Machine-learning estimates, not calculations

## garnet Al5O12Y3 (space group #230), diffusion of the C_O-Va_O complex, 2+ charge state
ML-DFT-r2SCAN results
migration barrier: 1.69 eV

## monoclinic ZrO2 (space group P21/c), Ba on Zr's site next to interstitial Cu
ML-DFT-HSE06 results
remark: shallow levels aren't counted
(1+/2+) double donor level above the valence band: 1.14 eV

## cubic diamond (C), Pd-C pair (Pd_C–C_i)
ML-predicted DFT-HSE06 results
binding energy (energy released on pairing) for neutral pair from neutral constituents: 4.24 eV

## OZn, complex formed by interstitial Fe and interstitial vanadium
surrogate DFT-HSE06 results
remark: shallow levels aren't counted
(3+/4+) transition level below the conduction band: 1.99 eV

## alpha-quartz O2Si, Be-C pair (Be_i–C_i)
ML-DFT-HSE06 results
binding energy (energy released on pairing) for (Be_i-C_i)′ from Be_i× + C_i′: 3.01 eV

## orthorhombic F3Y (space group #62), Ge_i migration, 4+ charge state
ML-estimated DFT-r2SCAN results
migration barrier: 1.94 eV

## CuAu-type As2GaIn, Mg-O pair (Mg_In–O_As), atomically ordered alloy
ML-predicted DFT-HSE06 results
binding energy (energy released on pairing) for n-type limit, EF = Ec: 0.85 eV

## monoclinic Ga2O3, Br-C pair (Br_O–C_O)
estimated DFT-HSE06 results
binding energy (energy released on pairing) for (Br_O-C_O)• from Br_O• + C_O×: 0.28 eV

## 4H-CSi, Se-Li pair (Se_Si–Li_i)
ML-predicted DFT-HSE06 results
binding energy (energy released on pairing) for (Se_Si-Li_i)′ from Se_Si× + Li_i′: 1.15 eV

## monoclinic HfO2 (space group #14), N-vacancy pair (N_O–Va_Hf)
ML-estimated DFT-HSE06 results
remark: shallow levels aren't counted
(3+/4+) transition level below the conduction band: 5.42 eV

## zinc-blende ZnS (space group F-43m), vacancy of Zn next to interstitial C
ML-estimated DFT-HSE06 results
binding energy (energy released on pairing) for (Va_Zn-C_i)′′ from Va_Zn′′ + C_i×: 1.15 eV

## AlAs, diffusion of the Cl_As-Va_As complex, 3+ charge state
ML-DFT-HSE06 results
migration barrier: 2.42 eV

## MgO, Co-F pair (Co_i–F_i)
ML-estimated DFT-HSE06 results
remark: shallow levels aren't counted
(2+/3+) triple donor level above the valence band: 0 eV

## tetragonal rutile O2Sn, Cd-Zn pair (Cd_Sn–Zn_Sn)
ML-predicted DFT-HSE06 results
remark: shallow levels aren't counted
(4-/3-) transition level above the valence band: 2.49 eV

## α-quartz GeO2, Ag-C pair (Ag_Ge–C_i)
estimated DFT-HSE06 results
binding energy (energy released on pairing) for (Ag_Ge-C_i)′′ from Ag_Ge′′′ + C_i•: 3.72 eV

## AlN, Hf-Cl pair (Hf_Al–Cl_i)
ML-estimated DFT-HSE06 results
binding energy (energy released on pairing) for (Hf_Al-Cl_i)′ from Hf_Al× + Cl_i′: 1.06 eV